Estimated by a model fitted to DFT

With ML-estimated r2SCAN+rVV10, we obtain for Au (111) in contact with α-cristobalite-structured SiO2 (001) (remark: this method failed a lab check: a work of adhesion's change between two substrates) an interface separation energy of 0.98 J/m^2.

With ML-estimated r2SCAN+rVV10, we obtain for V2AlC (0001) on hexagonal CdSe (11-20) (remark: this method failed a lab check: work of separation) a work of separation per unit area of 2.45 J/m^2.

With ML-estimated r2SCAN+rVV10, we obtain for GaAs (111)B on CeO2 (111) a work of separation per unit area of 0.97 J/m^2.

With ML-estimated r2SCAN+rVV10, we obtain for MoP2 (111) on HfTe5 (010) a work of separation per unit area of 0.52 J/m^2.

With ML-estimated r2SCAN+rVV10, we obtain for NiSb2 (101) on YP (100) a work of separation per unit area of 0.84 J/m^2.

Calculations on Ir (001) in contact with baddeleyite-structured HfO2 (001) with ML-estimated r2SCAN+rVV10 (remark: this method failed a lab check: a work of adhesion's change between two substrates) yield an interface separation energy of 1.82 J/m^2.

With ML-estimated r2SCAN+rVV10, we obtain for InP (110) on AgLaOS (102) a work of separation per unit area of 0.77 J/m^2.

With ML-estimated r2SCAN+rVV10, we obtain for YRh2 (110) on K2S (110) (remark: this method failed a lab check: work of separation) a work of separation per unit area of 1.27 J/m^2.

Calculations on AuBr (001) on SrF2 (111) with ML-estimated r2SCAN+rVV10 yield a work of separation per unit area of 0.18 J/m^2.

Calculations on PdHg (110) on TlInTe2 (110) with ML-estimated r2SCAN+rVV10 (remark: this method failed a lab check: work of separation) yield a work of separation per unit area of 1.04 J/m^2.

Calculations on Be (0001) in contact with CoO-ended PtCoO2 (01−11) with ML-estimated r2SCAN+rVV10 (remark: this method has passed no lab check, and failed one on pairs that react) yield an interface separation energy of 2.53 J/m^2.

Calculations on InI (010) on BaSnF6 (01-12) with ML-estimated r2SCAN+rVV10 yield a work of separation per unit area of 0.28 J/m^2.